Machine-learning estimates, not calculations

Crystal, Functional, Remark, Work of separation [J/m²]
Be(0001) on IrO2(101) (rutile structure), estimated r2SCAN+rVV10, "this method has passed no lab check, and failed one on pairs that react", 4.66
cubic lead telluride (110)/tetragonal zinc fluoride (110), estimated r2SCAN+rVV10, -, 0.59
P63/mmc Ti(10-11) on P4/nmm ThOS(001), estimated r2SCAN+rVV10, this method failed a lab check: work of separation, 2.46
orthorhombic Fe3Al2Si4(010)/orthorhombic titanium monosilicide (110), estimated r2SCAN+rVV10, -, 2.93
rhombohedral barium hexafluorogermanate (11-20)/orthorhombic calcium bromide (100), estimated r2SCAN+rVV10, -, 0.37
NiAl(110) on MoSi2(101) (molybdenum disilicide structure), estimated r2SCAN+rVV10, "this method has passed no lab check, and failed one on pairs that react", 3.56
rock-salt niobium nitride (100)/trigonal tantalum hemicarbide (01-11), estimated r2SCAN+rVV10, -, 3.18
cubic silver oxide (100)/tetragonal tin dioxide (110), estimated r2SCAN+rVV10, -, 1.42
Fm-3m Co(111) on R-3 CrBr3(0001), estimated r2SCAN+rVV10, this method failed a lab check: work of separation, 0.39
hexagonal niobium diselenide (0001)/post-perovskite CaPtO3(001), estimated r2SCAN+rVV10, this method failed a lab check: work of separation, 0.48
AlB2-type ytterbium disilicide (11-21)/monoclinic magnesium metavanadate (10-1), estimated r2SCAN+rVV10, this method failed a lab check: work of separation, 1.32
bcc chromium(110)/hexagonal Ti2InN(0001), estimated r2SCAN+rVV10, -, 4.34
tetragonal zirconium dihydride (112)/tetragonal terbium oxytelluride (103), estimated r2SCAN+rVV10, this method failed a lab check: work of separation, 1.54
cubic cobalt aluminide (110)/tetragonal Nb21S8(110), estimated r2SCAN+rVV10, -, 3.73
rhombohedral germanium telluride (11-20)/orthorhombic yttrium orthoferrite (001), estimated r2SCAN+rVV10, -, 0.91
orthorhombic IrGe(001)/L12 ThRh3(100), estimated r2SCAN+rVV10, -, 3.8
body-centered cubic tungsten(110)/orthorhombic Cu3Sn(001), estimated r2SCAN+rVV10, -, 3.35
P63/mmc V2GaC(0001) on Pm-3n V3Si(100), estimated r2SCAN+rVV10, -, 4.91
orthorhombic Ba3P4(010)/4H-CdBr2(0001) [4H polytype], estimated r2SCAN+rVV10, -, 0.36
orthorhombic strontium hafnate (010)/tetragonal zinc gallium telluride (001), estimated r2SCAN+rVV10, -, 1.18
Cmcm TiSi2(021) on Pm-3m LuPd(110), estimated r2SCAN+rVV10, -, 2.8
P4/mmm TiAlN2(001) [rock salt (100)] on Fm-3m KI(110), estimated r2SCAN+rVV10, this method failed a lab check: work of separation, 0.4
triclinic calcium pyrovanadate (101)/rhombohedral AgScO2(01-12), estimated r2SCAN+rVV10, -, 0.71
tetragonal PaAs2(001)/hexagonal Ru2B3(10-12), estimated r2SCAN+rVV10, -, 2.6